{"compound": "tetragonal Bi4Ni4Zr3", "space_group": "I-42m", "method": "ML-r2SCAN", "atomization energy per atom [eV per atom]": 4.49}
{"compound": "SrAuSbTe3", "space_group": "P21/m", "method": "ML-r2SCAN", "atomization energy per atom [eV per atom]": 3.12}